At the ML-r2SCAN meta-GGA level, La3Al8InCuPd (space group P-3m1) shows a Debye temperature of 357 K.
At the ML-r2SCAN meta-GGA level, ScRuZnSn (space group F-43m) shows a Debye temperature of 281 K.
According to ML-r2SCAN meta-GGA, AlLiS4Sn (space group Imma, orthorhombic) has a Debye temperature of 384 K.
According to ML-r2SCAN meta-GGA, CuMgNiZr (space group F-43m, cubic) has a Debye temperature of 369 K.
At the ML-r2SCAN+U level, BaLaAu2O6 (space group P4/mmm) shows a Debye temperature of 340 K.
According to ML-r2SCAN meta-GGA, SrSn4Zn4 (space group P42/nmc) has a Debye temperature of 192 K.
According to ML-r2SCAN meta-GGA, Si2GeTeAu9Se2 (space group P21) has a Debye temperature of 151 K.
At the ML-r2SCAN+U level, Mg2Mn3O24P6Sn (space group P1, triclinic) shows a Debye temperature of 529 K.
According to ML-r2SCAN meta-GGA, Rh4SbTe3 (space group P63/mmc, hexagonal) has a Debye temperature of 268 K.
According to ML-r2SCAN meta-GGA, CeMgPd (space group I422, tetragonal) has a Debye temperature of 201 K.
At the ML-r2SCAN+U level, Cu2Dy6OSe21Te6 (space group I41/a, tetragonal) shows a Debye temperature of 216 K.
According to ML-r2SCAN meta-GGA, Cu4NRu (space group F-43m, cubic) has a Debye temperature of 427 K.
At the ML-r2SCAN meta-GGA level, Ba3C2O2S2 (space group Immm, orthorhombic) shows a Debye temperature of 238 K.
According to ML-r2SCAN meta-GGA, BaCa6Ir (space group C2/c, monoclinic) has a Debye temperature of 177 K.
At the ML-r2SCAN meta-GGA level, Mg7Pd (space group I4/mmm, tetragonal) shows a Debye temperature of 362 K.
At the ML-r2SCAN+rVV10 level, C16H16N2O4S (space group P21) shows a Debye temperature of 304 K.